{"formula": "Rh3Ga5", "sg": "P-1", "case": "(021) surface", "xc": "ML-DFT-r2SCAN", "r²SCAN adsorption energy of F [eV]": -0.8}
{"formula": "4H-SiC/a-Ga0.6Y0.4O1.5 interface", "xc": "ML-r2SCAN with hybrid band edges", "remark": "a learned potential made the glass; this method failed a lab check", "conduction-edge offset (barrier for electrons) [eV]": -0.4}
{"formula": "CaNiGe2", "sg": "Cmcm", "case": "(310) surface", "xc": "ML-DFT-r2SCAN", "surface energy per unit area [J/m²]": 1.0}
{"formula": "KNaGa2As8", "sg": "#31", "xc": "ML-r2SCAN+rVV10", "formation enthalpy [eV per atom]": -0.4}
{"formula": "AuCu3 on AlGaSb2(110)", "xc": "ML-r2SCAN with HSE06 band edges", "remark": "this method failed a lab check", "barrier height ΦBn [eV]": 0.5}
{"formula": "In0.4375Al0.375Ga0.1875As/Zn0.9375Cd0.0625Se on Si0.5Ge0.5(001)", "xc": "ML-HSE06 + SOC", "remark": "this method failed a lab check", "Ec(Zn0.9375Cd0.0625Se) - Ec(In0.4375Al0.375Ga0.1875As) [eV]": 0.0}
{"formula": "Nb2MnSi3", "sg": "#194", "xc": "ML-DFT-r2SCAN", "estimated energy band gap [eV]": 0.0}
{"formula": "Mg4GeSe5", "sg": "#79", "xc": "ML-DFT-HSE06", "optical dielectric constant": 7.5}
{"formula": "TaC on 3C-SiC(110)", "xc": "ML-DFT-r2SCAN", "areal energy density of the interface [J/m²]": 2.7}
{"formula": "TaTe2(20-1) (C2/m) on a Cu2CdGeS4(010) (Pmn2_1) substrate", "xc": "ML-r2SCAN+rVV10 with HSE06 band edges", "remark": "this method failed a lab check", "barrier height ΦBn [eV]": 0.8}
{"formula": "A15 W", "case": "dilute S impurity", "xc": "ML-DFT-r2SCAN", "E_sol relative to the pure solute element [eV]": 2.3}
{"formula": "FeAlF5", "sg": "Immm", "case": "(110) surface, from the bulk band edges", "xc": "ML-DFT-HSE06", "valence band maximum below the vacuum level [eV]": 7.0}
{"formula": "K0.5Na0.5SbO3/Sr0.5Ca0.5TiO3 interface, strained to KTaO3 (001)", "xc": "an ML model of a dielectric-dependent hybrid + SOC", "remark": "this method failed a lab check", "Ec(Sr0.5Ca0.5TiO3) - Ec(K0.5Na0.5SbO3) [eV]": 2.3}
{"formula": "ScBiS3", "sg": "#62", "case": "Bi-site Se", "xc": "ML-r2SCAN+rVV10 with HSE06 band edges", "remark": "further charges may be stable", "(0/-) CTL above the VBM [eV]": 1.2}
{"formula": "Zn3MnTe4(110) surface", "sg": "#215", "xc": "ML-DFT-r2SCAN", "surface energy per unit area [J/m²]": 0.3}
{"formula": "lanthanum yttrium oxide glass (La0.89Y0.11O1.5)", "xc": "ML-r2SCAN+rVV10", "remark": "a learned potential made the glass", "E-modulus [GPa]": 78}